Output of a DFT surrogate for possibly hypothetical materials.

ML-r2SCAN+rVV10 run on rhombohedral NaScO2 (10-14) with a rhombohedral GeSb2Te4 (0001) overlayer (remark: this method failed a lab check) finished: work of separation W_sep = 0.31 J/m^2
ML-DFT-r2SCAN run on Mg5Zr5Sc8Co12 [P63mc] finished: rigidity modulus = 39.9 GPa